Note: every value here is a machine-learned estimate of the named method's result; none was calculated or measured. Some random noise has been added.

ML-r²SCAN | a single Cl interstitial at the buried interface of CaBi2-covered Si (001) (remark: an idealized interface) | segregation energy per dopant atom | -5.7 eV
Q: What is the ML-r²SCAN segregation energy per dopant atom for C at a site normally held by Si at the Si (111) face beneath a layer of W5Si3 (W5Si3 type) (remark: an idealized interface)? A: -1.5 eV.
Evaluating the binding energy (positive if they attract) (between neutral defects) for Co on Si's site next to Mg on Ge's site in zinc-blende SiGe (F-43m, an ordered alloy) with ML-HSE gives 1.2 eV.
For W on Ge's site next to interstitial Fe in diamond-cubic Ge (Fd-3m), we find the ML-HSE binding energy of the complex (neutral pair from neutral constituents, > 0 is attractive) to be 2.2 eV.
